Estimates from a network trained on simulations for possibly hypothetical materials:

When the (001) facet of BiCuMg2S4 (I-42m, No. 121) (from the bulk band edges) is calculated with ML-DFT-HSE06, the ionization energy is 6.0 eV.
When the (10-1) facet of CuMg2O8V2 (P2_1/c, No. 14) (from the bulk band edges) is calculated with ML-DFT-HSE06, the ionization energy is 8.7 eV.